A fitted model's guesses for known or invented materials:

crystal  symmetry  case  method  remark  result
ordered Mg0.8Zn0.2S  R3m, no. 160  point defect V_{S}, at the chemical potential limit most favorable to the defect  ML-r²SCAN with HSE06 band edges  further charges may be stable  formation energy (E_F = E_g/2) 1.98 eV
ordered ZnTe0.75Se0.25  P-43m, no. 215  point defect Se_{i}, at the chemical potential limit most favorable to the defect  ML-r²SCAN+rVV10 with HSE06 band edges  further charges may be stable  formation energy (E_F = E_g/2) 2.17 eV
Ga2TeS4  I4/m, no. 87  point defect F_{S}, at the chemical potential limit most favorable to the defect  ML-r²SCAN+rVV10 with HSE06 band edges  further charges may be stable  formation energy (E_F = E_g/2) 1.52 eV
boron carbide  Cm, no. 8  point defect H_{i}  an ML model of the study of a defect (r²SCAN, against HSE06's band edges)  further charges may be stable  ΔE_f of the defect at midgap under optimal growth conditions for its formation 2.37 eV
barium tetratitanate  Pmmn, no. 59  point defect Al_{i}  an ML model of the study of a defect (r²SCAN, against HSE06's band edges, with one trapped carrier's self-interaction removed)  further charges may be stable  ΔE_f of the defect at midgap under optimal growth conditions for its formation -2.72 eV
ordered Cd0.75Hg0.25S  P-43m, no. 215  point defect O_{S}  an ML model of the study of a defect (r²SCAN, against HSE06's band edges)  further charges may be stable  ΔE_f of the defect at midgap under optimal growth conditions for its formation 0.98 eV
orthorhombic RbKAs2P  Fmmm, no. 69  antisite K on the Rb sublattice, in the growth environment that most promotes this defect  ML-r²SCAN+rVV10 with HSE06 band edges  further charges may be stable  formation energy (E_F = E_g/2) -0.03 eV
indium arsenide  F-43m, no. 216  point defect I_{i}, at the chemical potential limit most favorable to the defect  ML-r²SCAN+rVV10 with HSE06 band edges  further charges may be stable  formation energy (E_F = E_g/2) 3.09 eV
Zn3Y2Si3O12  Ia-3d, no. 230  point defect V_{Si}, at the chemical potential limit most favorable to the defect  ML-r²SCAN with HSE06 band edges  further charges may be stable  formation energy (E_F = E_g/2) 6.06 eV
ZnS  F-43m  interstitial H, in the growth that favours it most  ML-r²SCAN with HSE06 band edges  further charges may be stable  formation energy (E_F = E_g/2) 2.15 eV
Sr2SnS4  Ama2, no. 40  point defect La_{Sr}, at the chemical potential limit most favorable to the defect  ML-r²SCAN+rVV10 with HSE06 band edges  further charges may be stable  formation energy (E_F = E_g/2) 0.15 eV
Sr2(OH)2ICl  P3m1, no. 156  point defect Li_{Sr}, at the chemical potential limit most favorable to the defect  ML-r²SCAN with HSE06 band edges  further charges may be stable  formation energy (E_F = E_g/2) 1.03 eV
strontium orthotitanate  I4/mmm, no. 139  point defect N_{O}  an ML model of the study of a defect (r²SCAN, against HSE06's band edges)  further charges may be stable  ΔE_f of the defect at midgap under optimal growth conditions for its formation 1.75 eV
Sr2CdO3  P-3m1, no. 164  point defect Li_{i}  an ML model of the study of a defect (r²SCAN, against HSE06's band edges)  further charges may be stable  ΔE_f of the defect at midgap under optimal growth conditions for its formation 0.50 eV
CdP2  P43212  interstitial H  an ML model of the study of a defect (r²SCAN, against HSE06's band edges)  further charges may be stable  ΔE_f of the defect at midgap under optimal growth conditions for its formation 1.55 eV
CuCdGaS3  Cm, no. 8  point defect C_{i}, at the chemical potential limit most favorable to the defect  ML-r²SCAN with HSE06 band edges  further charges may be stable  formation energy (E_F = E_g/2) 4.07 eV
MgSc2HfTe6  P-31m  O on Te's site  an ML model of the study of a defect (r²SCAN+rVV10, against HSE06's band edges, with one trapped carrier's self-interaction removed)  further charges may be stable  ΔE_f of the defect at midgap under optimal growth conditions for its formation 1.45 eV
CuF2  P42/mnm  Y on Cu's site, in the growth that favours it most  ML-r²SCAN with HSE06 band edges  further charges may be stable  formation energy (E_F = E_g/2) 1.71 eV
SrAsTe  Pnma, no. 62  point defect P_{i}  an ML model of the study of a defect (r²SCAN, against HSE06's band edges)  further charges may be stable  ΔE_f of the defect at midgap under optimal growth conditions for its formation 2.12 eV
Ca3Cu2Zn2As4  P-3m1, no. 164  point defect Co_{i}, at the chemical potential limit most favorable to the defect  ML-r²SCAN with HSE06 band edges  further charges may be stable  formation energy (E_F = E_g/2) 1.97 eV
t-hafnium oxide  -  point defect Mn_{Hf}, at the chemical potential limit most favorable to the defect  ML-r²SCAN with HSE06 band edges  further charges may be stable  formation energy (E_F = E_g/2) 0.43 eV
AgMg2GaTe4  I-42m, no. 121  point defect Si_{Ga}, at the chemical potential limit most favorable to the defect  ML-r²SCAN+rVV10 with HSE06 band edges  further charges may be stable  formation energy (E_F = E_g/2) 0.69 eV
ordered ZnTe0.5Se0.5  P-4m2, no. 115  point defect H_{i}, at the chemical potential limit most favorable to the defect  ML-r²SCAN+rVV10 with HSE06 band edges  further charges may be stable  formation energy (E_F = E_g/2) 2.10 eV
ordered MgSn0.5Si0.5P2  I-4, no. 82  point defect Sn_{Si}, at the chemical potential limit most favorable to the defect  ML-r²SCAN with HSE06 band edges  further charges may be stable  formation energy (E_F = E_g/2) 0.15 eV